Estimates, from a fitted model

Columns: ML-estimated index of refraction; ML-estimated highest optical phonon frequency [cm⁻¹]; ML-estimated Debye temperature [K]
SmH3CSeO7, 1.71 2507 325
Cl2O5, 1.66 1194 206
CsYF4 [P32, trigonal], 1.45 447 251
K3Cr2Br9, 1.96 273 152
Rb2Cd2Se3O12 [P213, cubic], 1.65 930 260
CsBe4B3O9 [Pnma, orthorhombic], 1.59 1468 530
MoH13C2Se2NO12, 1.75 3335 276
MgCd2P2O8, 1.70 1112 409
CSeS, 1.95 1513 126
Zr0.25Ti0.75PbO3, 2.50 782 306
K2HgF4, 1.46 387 209
KSmSe2, 2.36 176 230
Cs1.3Rb0.7PtF6, 1.54 591 174
Au2Ca4O8Sr, 2.08 633 367
EuBr2, 1.83 146 162
Sr3Te4Se11, 3.31 221 177